triclinic CsAuS2O8 (P-1, No. 2) by ML-hybrid DFT (HSE06) -> ε∞ 2.80
amorphous Si44Ca32Zr24 oxide by ML-DFT (r2SCAN) (remark: a learned potential made the glass) -> static dielectric constant 10.5
LaBiW2O9 (C2/c), (11-1) surface by ML-RPBE -> energy of hydrogen adsorption with the revised Perdew–Burke–Ernzerhof (RPBE) functional 0.87 eV
MgBr2·6H2O (P321) by ML-r2SCAN+rVV10 (remark: without LO-TO splitting) -> highest Γ-point phonon frequency 3769 cm-1
tetragonal ordered Sc0.8Al0.2N (I4/m, No. 87), N_i defect by ML-r2SCAN with HSE06 band edges (remark: further charges may be stable) -> (0/−1) CTL above the VBM 0.98 eV
monoclinic magnesium molybdenum oxide (MgMoO4) (C2/m, No. 12) by ML-r2SCAN+U -> shear modulus 34.7 GPa
Bi2PbSe5 (Cmc21) by ML-r2SCAN+rVV10 -> predicted electronic band gap 0.52 eV
Er3Si5 on β-Ga2O3(-201) by ML-DFT (r2SCAN) -> interface energy -4.09 J/m²